A fitted model's guesses for possibly hypothetical materials.

We ran ML-r2SCAN+rVV10 on a (010)-oriented surface of Fe$_{3}$In$_{3}$Te$_{3}$O$_{2}$ in Cm, No. 8 and found that its work function is 4.4 eV.